Machine-learning estimates, not calculations

wurtzite AlN [P6₃mc, No. 186], nearest-neighbor Si_Al–Nb_Al pair / ML-estimated DFT-HSE06 / pairing energy (energy cost of separating the pair) for (Nb_Al–Si_Al)⁰ from Nb_Al⁻¹ + Si_Al⁺¹: 0.76 eV
2H-MoS₂ [P6₃/mmc, No. 194], nearest-neighbor Zn_Mo–P_S pair / ML-DFT-HSE06 / pairing energy (energy cost of separating the pair) for E_F at midgap: 0.33 eV
ferroelectric orthorhombic HfO₂, nearest-neighbor Nᵢ–Fᵢ pair / ML-DFT-HSE06 / pairing energy (energy cost of separating the pair) for neutral defects: 1.94 eV
HfZrO4 [Pc], P on Zr's site next to Zn on Zr's site, an ordered alloy / surrogate DFT-HSE06 / pairing energy (energy cost of separating the pair) for (P_Zr–Zn_Zr)⁻³ from P_Zr⁻¹ + Zn_Zr⁻²: 0.24 eV